Machine-learning estimates, not calculations

W(100) [Pm-3n] grown on Ti5Si3(10-10) [P63/mcm] by ML-predicted r2SCAN+rVV10 => interface separation energy 5.22 J/m2
HoS(100) [Fm-3m] grown on AlN(10-10) [P63mc] by ML-predicted r2SCAN+rVV10 (remark: this method failed a lab check: work of separation) => interface separation energy 1.41 J/m2
Fd-3m LuIr2(100) on I4/mmm Sr2TiO4(001) by ML-predicted r2SCAN+rVV10 (remark: this method failed a lab check: work of separation) => interface separation energy 1.71 J/m2
SrCN2(01-12) [R-3m] grown on SiGe(110) [F-43m] by ML-predicted r2SCAN+rVV10 => interface separation energy 1.23 J/m2
FeNi3(111) [Pm-3m] grown on GeO2(10-11) [P3121] by ML-predicted r2SCAN+rVV10 (remark: this method failed a lab check: work of separation) => interface separation energy 1.9 J/m2
CdO(100) [Fm-3m] grown on BaSnF6(01-12) [R-3] by ML-predicted r2SCAN+rVV10 => interface separation energy 0.48 J/m2
Pt(111) [Fm-3m] grown on KYS2(0001) [R-3m] by ML-predicted r2SCAN+rVV10 (remark: this method failed a lab check: work of separation) => interface separation energy 0.45 J/m2
Ni3N(0001) [P6322] grown on Zn(10-10) [P63/mmc] by ML-predicted r2SCAN+rVV10 => interface separation energy 3.8 J/m2
Fm-3m HgPo(110) on Pm-3m VTc(111) by ML-predicted r2SCAN+rVV10 => interface separation energy 2.76 J/m2
P4/mmm CoPt(001) on P63mc MoN(11-20) by ML-predicted r2SCAN+rVV10 => interface separation energy 3.92 J/m2
Ti2AlN(0001) [P63/mmc] grown on ThNi2(0001) [P6/mmm] by ML-predicted r2SCAN+rVV10 => interface separation energy 5.03 J/m2
Rb2Se(111) [Fm-3m] grown on Ca3BiN(110) [Pm-3m] by ML-predicted r2SCAN+rVV10 => interface separation energy 0.51 J/m2
Yb3Si5(10-11) [P-62m] grown on LiCl(100) [Fm-3m] by ML-predicted r2SCAN+rVV10 (remark: this method failed a lab check: work of separation) => interface separation energy 0.53 J/m2
R32 Ni3Se2(01-12) on I41/amd ThCl4(101) by ML-predicted r2SCAN+rVV10 (remark: this method failed a lab check: work of separation) => interface separation energy 0.32 J/m2
LaB6(111) [Pm-3m] grown on Ga4GeO8(20-1) [C2/m] by ML-predicted r2SCAN+rVV10 (remark: this method failed a lab check: work of separation) => interface separation energy 0.82 J/m2
Fm-3m Ni(111) on C2/m SrBi2O4(100) by ML-predicted r2SCAN+rVV10 (remark: this method failed a lab check: work of separation) => interface separation energy 0.86 J/m2